ML-r2SCAN meta-GGA gives Ca2Zn4SnGe3 in P-4m2 a reflectance (650 nm) of 49.1 %.

ML-r2SCAN meta-GGA gives InAl(GaO3)2 in R-3 a total infrared intensity of 7000 km/mol.

ML-r2SCAN meta-GGA predicts that MoFe₅Al₄ in P4/mmm has a formation energy with spin-orbit coupling of -0.13 eV/atom.

ML-r2SCAN+U gives SH2O4 in P42/mbc a magnetic moment of 0.000 μB per atom.

ML-r2SCAN meta-GGA gives Al5Mo4Ir2Rh5 in P63mc an interband ε2 (1 eV) of 38.4.

ML-r2SCAN+rVV10 shifted to the HSE06 gap gives BaCuCl₃ in Pmn2₁ an efficiency of an ideal solar cell 0.5 μm thick by direct absorption of 0.0 %.

ML-r2SCAN with HSE06 band edges gives F_O in InBiO₃ in R3c (remark: further charges may be stable) a transition level below conduction band (+1/0) of 0.77 eV.

ML-r2SCAN with HSE06's shift predicts that amorphous Si77Sr23 oxide (remark: a learned potential made the glass; this method failed a lab check) has a refractive index at 633 nm of 1.546.